Rough figures, taken from calculations and perturbed at random

Ca occupying one Hf site and the Ba_Hf substitutional defect side by side in monoclinic HfO2 was studied in approximate HSE06 (remark: the host may rearrange around Ba_Hf–Ca_Hf(-2)), where its -2/-4 level, VBM-referenced equals 2.37 eV.
A complex of Mg on the Si site and Sc replacing a Si atom in 4H-SiC was studied in approximate HSE06, where its energy of the -2/-3 transition below the conduction band bottom equals 1.11 eV.